{"compound": "CeH6Ru", "space_group": "R-3m, No. 166", "method": "ML-r2SCAN, quasi-harmonic to first order", "average linear CTE at 300 K (r2SCAN) [10⁻⁶/K]": 15.3}
{"compound": "FGd4Ge4Na5O16", "space_group": "I-4, No. 82", "method": "ML-r2SCAN, quasi-harmonic to first order", "average linear CTE at 300 K (r2SCAN) [10⁻⁶/K]": 12.6}
{"compound": "Ga2Ge2SeSnTe2", "space_group": "P-4, No. 81", "method": "ML-r2SCAN, quasi-harmonic to first order", "average linear CTE at 300 K (r2SCAN) [10⁻⁶/K]": 8.7}
{"compound": "O5PrScSi", "space_group": "P-1, No. 2", "method": "ML-r2SCAN+U", "average linear thermal expansion coefficient at 300 K [10⁻⁶/K]": 7.2}
{"compound": "Ni6P2Sr", "space_group": "Cmmm, No. 65", "method": "ML-r2SCAN, quasi-harmonic to first order", "average linear CTE at 300 K (r2SCAN) [10⁻⁶/K]": 12.7}
{"compound": "HfSi2Th", "space_group": "P3, No. 143", "method": "ML-r2SCAN meta-GGA", "average linear thermal expansion coefficient at 300 K [10⁻⁶/K]": 8.0}
{"compound": "AlGaGe2Mo4", "space_group": "P-6m2, No. 187", "method": "ML-r2SCAN, quasi-harmonic to first order", "average linear CTE at 300 K (r2SCAN) [10⁻⁶/K]": 8.2}
{"compound": "BF4Mo2O8Ti4", "space_group": "R32, No. 155", "method": "ML-r2SCAN meta-GGA", "average linear thermal expansion coefficient at 300 K [10⁻⁶/K]": 4.2}
{"compound": "Be2GeIn2K2O5", "space_group": "P-421m, No. 113", "method": "ML-r2SCAN meta-GGA", "average linear thermal expansion coefficient at 300 K [10⁻⁶/K]": 13.6}
{"compound": "Y3InRh4O12", "space_group": "Pmc21", "method": "ML-r2SCAN, quasi-harmonic to first order", "average linear CTE at 300 K (r2SCAN) [10⁻⁶/K]": 7.1}
{"compound": "In2SSe", "space_group": "P-6m2, No. 187", "method": "ML-r2SCAN, quasi-harmonic to first order", "average linear CTE at 300 K (r2SCAN) [10⁻⁶/K]": 10.2}
{"compound": "NOSc2", "space_group": "Cmcm, No. 63", "method": "ML-r2SCAN, quasi-harmonic to first order", "average linear CTE at 300 K (r2SCAN) [10⁻⁶/K]": 8.0}
{"compound": "Ba2BiCsO5", "space_group": "Immm, No. 71", "method": "ML-r2SCAN, quasi-harmonic to first order", "average linear CTE at 300 K (r2SCAN) [10⁻⁶/K]": 13.9}
{"compound": "K8Lu6O42SnSr6Te7", "space_group": "R-3, No. 148", "method": "ML-r2SCAN, quasi-harmonic to first order", "average linear CTE at 300 K (r2SCAN) [10⁻⁶/K]": 8.3}
{"compound": "CuMoS2", "space_group": "P4/mmm, No. 123", "method": "ML-r2SCAN meta-GGA", "average linear thermal expansion coefficient at 300 K [10⁻⁶/K]": 13.0}
{"compound": "Co2Zn", "space_group": "C2/m, No. 12", "method": "ML-r2SCAN, quasi-harmonic to first order", "average linear CTE at 300 K (r2SCAN) [10⁻⁶/K]": 13.6}